Rb<sub>2</sub>NiPu<sub>3</sub>O<sub>12</sub> (R-3m, rhombohedral) by ML-HSE -> static k value 12.4
Mg<sub>4</sub>HfN<sub>4</sub> (P-1, triclinic) by ML-r²SCAN -> static k value 13.0